Estimated by a model fitted to DFT

h-BN [P63/mmc, no. 194], K at the B position adjacent to a Na interstitial by estimated HSE → pair binding energy for neutral defects (energy released on pairing) 5.59 eV